ML estimates for real and hypothetical materials

At the ML-r2SCAN+U level, a neutral missing O atom (v_O) in monoclinic tricalcium phosphate in P2₁/c shows a net magnetic moment of the vacancy supercell relative to the pristine supercell of -0.001 μ_B. At the ML-hybrid DFT (HSE06) level, the (110) face of monoclinic copper niobate in C2/m (from the bulk band edges) shows an electron affinity χ of 4.89 eV. At the ML-DFT (r2SCAN) level, cubic YV₂Al₂₀ in Fd3̄m shows a transverse sound velocity of 4.48 km s⁻¹. At the ML-DFT (r2SCAN) level, trigonal Sc₂Rh₃Ga in P3̄m1 shows a lightness in the CIE L*a*b* color space of 73.1. At the ML-DFT (r2SCAN) level, a neutral missing Ru atom (v_Ru) in orthorhombic TaNiRuIr in Pmmm (Ru-rich chemical potentials) shows a change in total magnetic moment of 0.01 μ_B. According to ML-r2SCAN+rVV10, monoclinic GeSbF in P2₁/m has an interband ε2 at 1 eV of 4.32. At the ML-DFT (r2SCAN) level, tetragonal Ti₂VZnCu in P4/mmm shows an atomization energy per atom of 3.97 eV atom⁻¹. At the ML-DFT (r2SCAN) level, rhombohedral Rb₃(CO₃)F in R3̄c shows a max. polar LO freq. of 1440 1/cm. At the ML-DFT (r2SCAN) level, orthorhombic Cu₂BiPdO₆ in Cmmm shows a lowest principal unscreened plasma frequency of 1.31 eV. According to ML-DFT (r2SCAN), monoclinic Sc₂V₃Ga₄ in P2₁/c has a spin polarization P of the electric current of 0 %. At the ML-DFT (r2SCAN) level, cubic strontium copper titanate in Im3̄ shows a Poisson coefficient of 0.265. According to ML-r2SCAN+rVV10, monoclinic GeIr₂O₇ in P2/m has a maximum atomic magnetic moment μ_max of 0.292 μ_B.